Values estimated by a neural network for possibly hypothetical materials (not simulated directly)

Fd-3m YPt2(100) on P63/mmc Lu(10-10) | ML-r2SCAN+rVV10 (remark: this method failed a lab check) | ideal work of separation (W_sep): 3.70 J/m^2
orthorhombic CoB(210) grown on cubic ZnS(100) | ML-r2SCAN+rVV10 (remark: this method failed a lab check) | ideal work of separation (W_sep): 1.45 J/m^2
rhombohedral Ni3S2(10-11) grown on orthorhombic Rb2S5(001) | ML-r2SCAN+rVV10 (remark: this method failed a lab check) | ideal work of separation (W_sep): 0.59 J/m^2
cubic Rh(100) grown on orthorhombic FeAs2(101) | ML-r2SCAN+rVV10 (remark: this method failed a lab check) | ideal work of separation (W_sep): 4.05 J/m^2
orthorhombic Cu2HgSiS4(010) grown on monoclinic As2Te3(001) | ML-r2SCAN+rVV10 (remark: this method failed a lab check) | ideal work of separation (W_sep): 0.29 J/m^2
cubic LaPt2(100) grown on cubic HoHg(100) | ML-r2SCAN+rVV10 (remark: this method failed a lab check) | ideal work of separation (W_sep): 3.19 J/m^2
hexagonal CdSe(10-10) grown on rhombohedral CsICl2(11-20) | ML-r2SCAN+rVV10 (remark: this method failed a lab check) | ideal work of separation (W_sep): 0.27 J/m^2
Fm-3m BaO(100) on I4/mmm Ca4Sb2O(001) | ML-r2SCAN+rVV10 (remark: this method failed a lab check) | ideal work of separation (W_sep): 0.77 J/m^2